Approximate values: calculated results with some random noise added.

Within approximate HSE06, the transition level below conduction band (0/-1) for the F_i-O_C associate in 4H-silicon carbide (#186) (remark: at or just beyond a band edge in HSE06) comes to about -0.11 eV.
With exchange and correlation described by approximate HSE06, the transition level below conduction band (+2/0) for the H_i-Ge_Al associate in wurtzite aluminum nitride (#186) is 3.52 eV.
Our approximate HSE06 estimate of the transition level below conduction band (+7/+5) for the F_O-C_O associate in ordered Hf0.5Zr0.5O2 (#7, chemically ordered alloy) (remark: the host may rearrange around C_O–F_O(+7); C_O–F_O(+7) may not be converged; the host may rearrange around C_O–F_O(+5)) is 3.78 eV.
In the case of Ge on Al's site next to Mg on Al's site in alpha-Al2O3 (R-3c) (remark: some electrons of Ge_Al–Mg_Al(-3) may be the host's own), the transition level below conduction band (-2/-3) from approximate HSE06 is 0.29 eV.
Using approximate HSE06, we find that the transition level below conduction band (0/-1) for the Li_i-Ti_Hf associate in monoclinic hafnia is about 0.65 eV.
Turning to H_i in diamond (carbon), the approximate HSE06 transition level below conduction band (+1/0) amounts to 3.2 eV.
When the Se_Si-Se_Si associate in silicon-I is treated with approximate HSE06, the transition level below conduction band (+2/+1) is 0.29 eV.
